crystal	symmetry	system	method	remark	result
Ru(0001) on ZrSi(210) (FeB structure)	-	-	ML-r²SCAN+rVV10	this method failed a lab check	separation work 4.24 J m⁻²
amorphous SiO2/HfO2 with an oxide layer of 50% Ac and 50% Yb	-	-	ML-DFT (r2SCAN)	a learned potential made the glass; this method failed a lab check; the HfO2 is largely crystalline	ΔVT -0.468 V
amorphous Al54Ba25Si16Sr5 oxynitride with 23% N	-	-	ML-r²SCAN with HSE06's shift	a learned potential made the glass; this method failed a lab check	predicted Tauc gap 4.40 eV
cubic Sn	Fd-3m	dilute-limit Al incorporation	ML-DFT (r2SCAN)	-	solution energy referenced to the solute's elemental chemical potential 0.39 eV
Ti0.59Al0.24La0.17O1.79 glass	-	-	ML-r²SCAN+rVV10	a learned potential made the glass	formation energy per atom -3.40 eV/atom
Gd2Lu2Au2O9	Cmmm	Au on Gd's site, in the growth that favours it most	ML-r²SCAN with HSE06 band edges	further charges may be stable	defect formation enthalpy with the Fermi energy at midgap 2.13 eV
orthorhombic SnGaNd	Pnma	-	ML-DFT (r2SCAN)	-	bare plasma frequency ωpl 2.14 eV
orthorhombic Ga2CuSi2O7F2	Pnma	neutral fluorine vacancy, F-rich	ML-DFT (r2SCAN)	-	defect formation enthalpy ΔHf 4.93 eV
InZnSnOx glass (In:Zn:Sn = 51:33:16)	-	-	ML-r²SCAN+rVV10	a learned potential made the glass	material density 6.53 g cm⁻³
tetragonal Ga2Sc6C	P4/mmm	(111) face	ML-DFT (r2SCAN)	-	surface energy γ 1.52 J m⁻²
orthorhombic Nb2PbO6	Pbcn	-	ML-DFT (r2SCAN)	-	direction-averaged coefficient of linear thermal expansion (CLTE) at 300 K 7.0 10⁻⁶/K
PdHfF6	Fm-3m	(110) surface	ML-DFT (r2SCAN)	-	surface energy γ 0.53 J m⁻²
monoclinic BaCd12Hg5Se6S12	Cm	(131) face	ML-r²SCAN+rVV10	-	surface energy γ 0.47 J m⁻²
tungsten ditelluride (001) contact on rubidium telluride (111)	-	-	ML-r²SCAN+rVV10 with HSE06 band edges	this method failed a lab check	Schottky barrier Φn 2.18 eV
SrP2O6	C2/c	-	ML-hybrid DFT (HSE06)	-	predicted band-gap energy 7.52 eV
rhombohedral alumina (01-12) grown on monoclinic alumina (100)	-	-	ML-r²SCAN+rVV10 with HSE06 band edges	-	valence band offset ΔEv (positive if lower in the substrate) -0.24 eV
tetragonal RbGe2Cl5	I4/mcm	-	ML-r²SCAN+rVV10	-	hole effective mass 3.6 mₑ
Se0.83Si0.09Ge0.08 glass	-	-	an ML model of a learned potential	-	mass density ρm 3.76 g cm⁻³
tetragonal Zn2Cd6La	P4/mmm	-	ML-DFT (r2SCAN)	-	bare plasma frequency ωpl 5.53 eV
silicon calcium strontium boron oxynitride glass (Si0.61Ca0.17Sr0.13B0.09O1.045N0.406)	-	-	ML-r²SCAN+rVV10	a learned potential made the glass	formation energy per atom -2.51 eV/atom
Ba0.5Sr0.5Sn0.25Ge0.75O3–lead titanate heterointerface on La0.5Bi0.5AlO3(001)	-	-	an ML model of a dielectric-dependent hybrid + spin-orbit coupling	this method failed a lab check	valence band offset ΔEv (positive if lower in PbTiO3) -1.31 eV
amorphous Ca54Nb46 oxynitride with 16% N	-	-	ML-DFT (r2SCAN)	a learned potential made the glass	low-frequency dielectric constant 17.7
rhombohedral MoTe2	R3m	antimony substituting for tellurium	ML-r²SCAN+rVV10 with HSE06 band edges	further charges may be stable	(0/-1) defect level above the top of the valence band 0.07 eV
monoclinic LaClTeS	P2_1/c	sulfur-on-tellurium antisite, in the growth limit that most favours this defect	ML-r²SCAN with HSE06 band edges	further charges may be stable	defect formation enthalpy with the Fermi energy at midgap 0.12 eV
tetragonal SnRh2Sc3	P4/mmm	-	ML-DFT (r2SCAN)	-	predicted band-gap energy 0.00 eV
monoclinic Bi2Sr2O5	P2_1/m	praseodymium substituting for strontium	ML-r²SCAN with HSE06 band edges	further charges may be stable; 4f levels left out	(+1/0) defect level above the top of the valence band 3.05 eV
single-layer zirconium diselenide/thallium (0001) interface	-	-	ML-r²SCAN+rVV10 with HSE06 band edges	this method failed a lab check	Schottky barrier Φn 0.21 eV
orthorhombic PbPt2O6	Pca2_1	oxygen self-interstitial, in the growth limit that most favours this defect	ML-r²SCAN with HSE06 band edges	further charges may be stable	defect formation enthalpy with the Fermi energy at midgap 2.55 eV
rhombohedral ordered Ta0.5Nb0.5C	R-3m	(0001) face	ML-DFT (r2SCAN)	-	r2SCAN-calculated hydrogen adsorption energy ΔE_H -0.94 eV
orthorhombic Ga5Zn3Ca2	Ibam	-	ML-hybrid DFT (HSE06)	-	predicted band-gap energy 0.00 eV
orthorhombic ordered Hf0.5Zr1.5Si	Fmm2	(111) face	ML-RPBE	-	Ead of N using RPBE -2.30 eV
amorphous Mg60As40 oxynitride with 40% N	-	-	ML-hybrid DFT (HSE06)	a learned potential made the glass	predicted electronic band gap taking tail states into account 3.44 eV